Surrogate-model predictions

## cubic BAs, As<sub>i</sub>–O<sub>i</sub>
surrogate hybrid DFT (HSE06) results
remark: shallow levels aren't counted
E<sub>CBM</sub> - E(0/-1): 0.65 eV

## HfZrO<sub>4</sub> (space group No. 7), Re<sub>Zr</sub>–Zn<sub>Hf</sub>, an ordered alloy
ML-estimated hybrid DFT (HSE06) results
remark: shallow levels aren't counted
E<sub>CBM</sub> - E(-1/-2): 1.62 eV